Calculated results with some random noise added

According to approximate HSE06, a nearest-neighbor C_O–Zr_Hf pair in baddeleyite-type hafnia has an association energy for C_O′′ + Zr_Hf× -> (C_O-Zr_Hf)′′ (energy cost of separating the pair) of 0.22 eV.